ML estimates for real and hypothetical materials (not simulated directly).

BaCd7Ag2TeS10 (P-31m)
functional: ML-r2SCAN+rVV10
VB1–VB2 splitting: 0.275 eV

C13H12Cl3N3Zn (P-1)
functional: ML-r2SCAN+rVV10
VB1–VB2 splitting: 0.034 eV

Li2MgSeS3 (C2/c)
functional: ML-r2SCAN
VB1–VB2 splitting: 0.212 eV

CsErCdTe3 (Cmcm)
functional: ML-r2SCAN+rVV10
VB1–VB2 splitting: 0.071 eV